Estimated by a model fitted to DFT

[surrogate HSE06] polar orthorhombic HfO2, Si substituting for Hf paired with substitutional S on the O site at nearest-neighbour distance (remark: shallow levels aren't counted): energy of the -2/-3 transition above the valence band top = 6.04 eV
[ML-estimated HSE06] diamond (C), single F interstitial directly beside the Si_C substitutional defect (remark: shallow levels aren't counted): transition level for 0/-1 relative to the VBM = 0.77 eV
[ML-estimated HSE06] bixbyite Sc2O3, Mg_Sc substitutional defect with Li at a site normally held by Sc as its nearest neighbour (remark: shallow levels aren't counted): energy of the +1/0 transition above the valence band top = 0.58 eV
[ML-estimated HSE06] 3C-SiC, C on Si's site next to Ga on C's site (remark: shallow levels aren't counted): 0/-1 thermodynamic level (from VBM) = 1.59 eV
[ML-estimated HSE06] rutile GeO2 (P42/mnm), Ti substituting for Ge directly beside one B atom in place of a host Ge atom (remark: shallow levels aren't counted): location of ε(0/-1) above the valence band edge = 0.63 eV
[estimated HSE06] Hf0.5Zr0.5O2 in hafnia's polar orthorhombic form, with Hf and Zr in alternate (001) planes, first-neighbour pair formed by C substituting for O and the Co interstitial (remark: shallow levels aren't counted): +1/0 charge-state transition energy above the VBM = 3.05 eV
[ML-predicted HSE06] diamond-cubic Ge (Fd-3m), interstitial Be next to interstitial F (remark: shallow levels aren't counted): +1/-1 level, VBM-referenced = 0.69 eV
[estimated HSE06] β-Ga2O3 (C2/m), La on Ga's site next to Sb on Ga's site (remark: shallow levels aren't counted): (+2/0) level measured from the valence band maximum = 3.37 eV
[estimated HSE06] α-quartz SiO2, Al on the Si sublattice paired with one Zn atom in place of a host Si atom at nearest-neighbour distance (remark: shallow levels aren't counted): 0/-1 charge-state transition energy above the VBM = 1.7 eV
[ML-estimated HSE06] wurtzite AlN (P63mc), V_Al vacancy beside arsenic substituting for nitrogen (remark: shallow levels aren't counted): transition level above valence band (+3/+2) = 1.22 eV
[ML-predicted HSE06] hafnon, HfSiO4, La_Si substitution next to a hafnium vacancy (remark: shallow levels aren't counted): position of the -3/-4 level above the VBM = 3.12 eV
[ML-predicted HSE06] diamond cubic Si, Ni at an interstitial site with a single Cl interstitial as its nearest neighbour (remark: shallow levels aren't counted): transition level above valence band (+1/0) = 1.02 eV
[ML-HSE06] wurtzite GaN, Hf on the Ga sublattice with the Ag-on-Ga substitution as its nearest neighbour (remark: shallow levels aren't counted): location of ε(+1/0) above the valence band edge = 0.46 eV
[ML-predicted HSE06] SiGe, ordered as zinc blende (the real alloy is random), C substituting for Ge paired with Cu substituting for Ge (remark: shallow levels aren't counted): -1/-2 thermodynamic level (from VBM) = 0.68 eV
[estimated HSE06] zinc-blende CdTe (F-43m), Ga occupying one Te site directly beside the Se_Te substitutional defect (remark: shallow levels aren't counted): +3/+1 thermodynamic level (from VBM) = 0.11 eV
[surrogate HSE06] α-Al2O3, Cl-on-O substitution immediately neighbouring one Re atom in place of a host Al atom (remark: shallow levels aren't counted): transition level above valence band (0/-1) = 6.74 eV
[surrogate HSE06] hexagonal La2O3, substitutional Sb on the La site paired with the O vacancy at nearest-neighbour distance (remark: shallow levels aren't counted): transition level above valence band (+2/+1) = 3.69 eV
[ML-HSE06] anatase TiO2 (I41/amd), substitutional arsenic on the titanium sublattice beside aluminum in place of one titanium atom (remark: shallow levels aren't counted): transition level above valence band (0/-2) = 3.42 eV